Machine-learning estimates, not calculations

Crystal & Theory & Remark & Interface separation energy [J/m^2] \\
\hline
tetragonal TaAs(001)/spinel MgIn$_2$S$_4$(100) & surrogate r²SCAN+rVV10 & this method failed a lab check: work of separation & 2.45 \\
tetragonal Mo$_5$Si$_3$(110)/orthorhombic FeSe$_2$(010) & surrogate r²SCAN+rVV10 & this method failed a lab check: work of separation & 2.31 \\
I4/mcm CoSn2(110) on Fm-3m ScB12(111) & surrogate r²SCAN+rVV10 & - & 2.94 \\
tetragonal MoO$_2$(100)/fcc Au(111) & surrogate r²SCAN+rVV10 & - & 0.63 \\
tetragonal K$_2$MgH$_4$(001)/tetragonal NdOBr(001) & surrogate r²SCAN+rVV10 & - & 0.21 \\
Pnma Ru2Si(010) on Fm-3m Co2MnSn(110) & surrogate r²SCAN+rVV10 & - & 4.22 \\
Pm-3n W(100) on Pm-3m LaCd(100) & surrogate r²SCAN+rVV10 & - & 3.17 \\
hexagonal Nb$_3$Se$_4$(10-10)/hexagonal Pt$_2$Ge(10-10) & surrogate r²SCAN+rVV10 & - & 1.68 \\
fcc Au(110)/rhombohedral KPrTe$_2$(0001) & surrogate r²SCAN+rVV10 & this method failed a lab check: work of separation & 0.53 \\
tetragonal MnIr(110)/rhombohedral RbLuS$_2$(0001) & surrogate r²SCAN+rVV10 & this method failed a lab check: work of separation & 0.4 \\
R-3c Zr3O(10-11) on Pm-3m HoHg(100) & surrogate r²SCAN+rVV10 & - & 2.88 \\
hexagonal TaB$_2$(10-11)/tetragonal ZnF$_2$(100) & surrogate r²SCAN+rVV10 & this method failed a lab check: work of separation & 0.76 \\
Cmcm ScGe(111) on Pnma Sr2Sn(100) & surrogate r²SCAN+rVV10 & this method failed a lab check: work of separation & 0.99 \\
P-62m Pt2Ge(10-10) on P4/nmm SrTiN2(001) & surrogate r²SCAN+rVV10 & this method failed a lab check: work of separation & 1.36 \\
fluorite ThO$_2$(111)/cubic ZnSe(111)A & surrogate r²SCAN+rVV10 & - & 0.88 \\
monoclinic Ni$_3$Sn$_4$(100)/trigonal TiTe$_2$(0001) & surrogate r²SCAN+rVV10 & - & 1.15 \\
rhombohedral Bi(0001)/cubic YP(100) & surrogate r²SCAN+rVV10 & - & 0.59 \\
bcc Mo(100)/cubic HoTe(100) & surrogate r²SCAN+rVV10 & - & 2.68 \\
orthorhombic CrB(021)/fcc Al(111) & surrogate r²SCAN+rVV10 & - & 4.78 \\
tetragonal Pd$_4$S(100)/orthorhombic Ta$_3$N$_5$(110) & surrogate r²SCAN+rVV10 & this method failed a lab check: work of separation & 2.14 \\
hexagonal Ru(0001)/L12 NbIr$_3$(111) & surrogate r²SCAN+rVV10 & - & 6.18 \\
cubic Sc$_3$InN(111)/cubic YMg(110) & surrogate r²SCAN+rVV10 & - & 2.72 \\
WC-type MoP(0001)/rhombohedral BiFeO$_3$(11-20) & surrogate r²SCAN+rVV10 & this method failed a lab check: work of separation & 3.44 \\
hexagonal Pm(0001)/orthorhombic BaBr$_2$(001) & surrogate r²SCAN+rVV10 & this method failed a lab check: work of separation & 0.91 \\